Surrogate-model predictions

## alpha-quartz SiO2, complex of interstitial Cu and an extra, interstitial H atom
surrogate HSE06 results
binding energy of the neutral pair: 4.11 eV

## monoclinic ZrO2, Ge atom occupying a Zr site next to Na substituting for Zr
ML-predicted HSE06 results
binding energy for Ge_Zr(+1) + Na_Zr(-1) → Ge_Zr–Na_Zr(0): 1.07 eV

## cubic diamond (C), Lu_C substitutional defect directly beside O at a site normally held by C
surrogate HSE06 results
binding energy of the pair in charge state 0: 5.42 eV

## β-Ga2O3, complex of a F atom occupying an O site and substitutional Y on the Ga sublattice
surrogate HSE06 results
equilibrium binding energy at the conduction band's bottom: 0.16 eV

## wurtzite AlN (P63mc), interstitial Cl immediately neighbouring a vacancy left by a missing Al atom
ML-predicted HSE06 results
neutral complex dissociation energy: 4.96 eV

## c-Si, Sb replacing a Si atom next to a Cu atom at an interstitial site
ML-estimated HSE06 results
reaction energy gain for Sb_Si(+1) + Cu_i(+1) → Sb_Si–Cu_i(+2): -0.4 eV

## θ-Al2O3, O_Al substitutional defect adjacent to the Cu-on-Al substitution
estimated HSE06 results
binding energy (positive if they attract) (Cu_Al(-2) + O_Al(-2) → Cu_Al–O_Al(-4)): -0.71 eV

## wurtzite ZnO (P63mc), Y on Zn's site next to interstitial Zn
ML-estimated HSE06 results
pair binding energy at total charge +1: -0.24 eV